Estimates for ideal, clean interfaces

crystal  theory  remark  work of interfacial separation [J/m^2]
P4/mbm V3B2(100) on I4/mmm KrF2(112)  ML-predicted r2SCAN+rVV10  this method failed a lab check: work of separation  7.51